These calculated values have been blurred a little, so none is exact

C in Fd-3m, Mg on C's site
functional: approximate HSE06
thermodynamic 0/-1 level above the valence band: 2.2 eV

HfZrO4 in Pc, single Y atom replacing Zr as a nearest neighbour of Ga on the Hf sublattice, an ordered alloy
functional: approximate HSE06
0/-2 charge-state transition energy above the VBM: 1.64 eV